Machine-learning estimates, not calculations

P63/mmc PtSb (10-11)/P63/mmc Ru (10-10) junction by ML-r2SCAN+rVV10 => W_sep 3.3 J m⁻²
P63/m Nb3S4 (10-10)/Amm2 BaTiO3 (010) junction by ML-r2SCAN+rVV10 (remark: this method failed a lab check: work of separation) => W_sep 1.4 J m⁻²
P-3m1 MgI2 (01-11)/Immm CsO (010) junction by ML-r2SCAN+rVV10 => W_sep 0.6 J m⁻²
Im-3m Cs (110)/P63/mmc Ru (10-11) junction by ML-r2SCAN+rVV10 => W_sep 1.2 J m⁻²
Cmcm SrSn(001) on Fd-3m C(100) by ML-r2SCAN+rVV10 (remark: this method failed a lab check: work of separation) => W_sep 1.8 J m⁻²
P6222 TaGe2 (10-10)/Pm-3m CuAu3 (100) junction by ML-r2SCAN+rVV10 => W_sep 2.7 J m⁻²
P4/mmm CoPt (001)/Pn-3m SiC2N4 (100) junction by ML-r2SCAN+rVV10 (remark: this method failed a lab check: work of separation) => W_sep 1 J m⁻²
Pm-3m HoRh (111)/Fm-3m Ir (111) junction by ML-r2SCAN+rVV10 => W_sep 4.2 J m⁻²
Fm-3m Al (110)/P6222 NbGe2 (10-10) junction by ML-r2SCAN+rVV10 => W_sep 2.6 J m⁻²
P6222 TaGe2(0001) on Fm-3m ThSe(100) by ML-r2SCAN+rVV10 => W_sep 2 J m⁻²
P-6m2 WN(10-12) on P63/mmc Hf2S(0001) by ML-r2SCAN+rVV10 => W_sep 4.6 J m⁻²
F-43m AlAs(111)B on R-3m RbHoS2(0001) by ML-r2SCAN+rVV10 => W_sep 0.5 J m⁻²
TiN (001) on top of B-terminated CuAl2-structured Mo2B (001) by ML-r2SCAN+rVV10 (remark: this method has passed no lab check, and failed one on pairs that react) => W_sep 2.2 J m⁻²
P4/mmm Ba2Nb5O9(001) on Im-3m Na(110) by ML-r2SCAN+rVV10 => W_sep 1.1 J m⁻²
Fm-3m PtSn2(110) on Pm-3m PrHg(110) by ML-r2SCAN+rVV10 => W_sep 1.9 J m⁻²
I4/m Nb5Se4 (100)/Fm-3m HfC (100) junction by ML-r2SCAN+rVV10 => W_sep 0.8 J m⁻²